At the ML-r2SCAN with HSE06 band edges level, ScPt3 on BP(001) (remark: this method failed a lab check) shows an n-type Schottky barrier of 1.1 eV.
According to ML-r2SCAN with HSE06 band edges, ZrC on c-BN(110) (remark: this method failed a lab check) has an n-type Schottky barrier of 3.1 eV.
According to ML-r2SCAN with HSE06 band edges, the InGaP2(001)/LaPd3 interface (remark: this method failed a lab check) has an n-type Schottky barrier of 0.8 eV.
According to ML-r2SCAN with HSE06 band edges, the aluminum phosphide (110)/calcium monosilicide interface (remark: this method failed a lab check) has an n-type Schottky barrier of 0.6 eV.